Machine-learning estimates, not calculations

Td-WTe₂(001) on top of cubic V₃Sn(111) by surrogate r²SCAN+rVV10 -> work of separation 1.8 J/m²
fcc Co(111) on top of tetragonal CdSnAs₂(110) by surrogate r²SCAN+rVV10 (remark: this method failed a lab check: work of separation) -> work of separation 2.1 J/m²